Crystal	Symmetry	Functional	ε<sub>2</sub>^inter(1.25 eV)
La<sub>2</sub>MgPd<sub>2</sub>	P4/mbm	ML-DFT-r2SCAN	26.5
HoPdGe<sub>2</sub>	Cmcm	ML-DFT-r2SCAN	23.2
ordered Mo<sub>2.5</sub>W<sub>2.5</sub>Au<sub>4</sub>	P3m1	ML-DFT-r2SCAN	41.0
Ba<sub>2</sub>Mg<sub>10</sub>Ga<sub>4</sub>Si<sub>5</sub>	P-62m	ML-DFT-r2SCAN	18.3
Y<sub>6</sub>Mg<sub>7</sub>Sc<sub>7</sub>Ir<sub>4</sub>Pt<sub>4</sub>	Pmm2	ML-DFT-r2SCAN	27.7
Sr<sub>4</sub>CuAl	P4/mmm	ML-r²SCAN+rVV10	19.0
Y3AgTe2	C2/m	ML-r²SCAN+rVV10	14.2
SrIr<sub>2</sub>Ge	Cmcm	ML-DFT-r2SCAN	24.2
HfTaZn<sub>6</sub>	P4/mmm	ML-DFT-r2SCAN	21.9
Mg<sub>3</sub>Sn<sub>2</sub>N<sub>2</sub>	P2<sub>1</sub>/m	ML-r²SCAN+rVV10	5.43
Ni3IrLa3	C2/m	ML-DFT-r2SCAN	30.3
Gd<sub>4</sub>Pd<sub>4</sub>Rh<sub>12</sub>AuI<sub>3</sub>	P2<sub>1</sub>/m	ML-DFT-r2SCAN	33.3
ZrTa<sub>2</sub>Zn<sub>2</sub>As<sub>9</sub>Pd<sub>4</sub>	P4<sub>2</sub>/mnm	ML-DFT-r2SCAN	30.4
Tm<sub>6</sub>Ni<sub>2</sub>Si	Immm	ML-DFT-r2SCAN	30.1
Mo<sub>3</sub>SnN	Cmmm	ML-DFT-r2SCAN	38.0
Y6As3MgSe2	C2/m	ML-DFT-r2SCAN	12.2
Ca<sub>2</sub>Bi<sub>3</sub>Sb<sub>2</sub>IrPd<sub>2</sub>	P-4	ML-DFT-r2SCAN	23.7
Ba<sub>3</sub>Bi<sub>7</sub>Pd<sub>4</sub>Au<sub>2</sub>	P-3	ML-DFT-r2SCAN	23.9
ordered ScIn<sub>0.5</sub>Ga<sub>1.5</sub>Te<sub>4</sub>	P-3m1	ML-r²SCAN+rVV10	2.95
Ba<sub>8</sub>GaSn<sub>3</sub>Bi<sub>16</sub>Rh<sub>4</sub>	Amm2	ML-r²SCAN+rVV10	23.2
Sr<sub>4</sub>Ir	Cmce	ML-r²SCAN+rVV10	15.7
Ti<sub>6</sub>Tl<sub>2</sub>In<sub>5</sub>	I4/mmm	ML-DFT-r2SCAN	28.9
TaLa<sub>4</sub>Hf<sub>3</sub>	P4/mmm	ML-DFT-r2SCAN	37.9
Ga<sub>6</sub>Cu<sub>2</sub>Ni<sub>5</sub>Rh<sub>2</sub>	I4/mmm	ML-DFT-r2SCAN	21.8
La<sub>2</sub>Mg<sub>3</sub>O<sub>2</sub>	C2/m	ML-DFT-r2SCAN	22.8
TaCoRh<sub>4</sub>	Cmmm	ML-DFT-r2SCAN	52.1
Ba2SrTb2Tc4Pd	P4/mmm	ML-DFT-r2SCAN	24.4
BaSc<sub>5</sub>Ga<sub>7</sub>FeNi<sub>2</sub>	Imm2	ML-DFT-r2SCAN	29.8
AgCu<sub>2</sub>Zn<sub>8</sub>	Imm2	ML-DFT-r2SCAN	27.0
Co6HoTl6	P6/mmm, No. 191	ML-DFT-r2SCAN	33.7
HfTi<sub>2</sub>Ir	P4/mmm	ML-DFT-r2SCAN	35.2
Ni<sub>4</sub>Pd<sub>7</sub>Zn	P4/mmm	ML-DFT-r2SCAN	32.2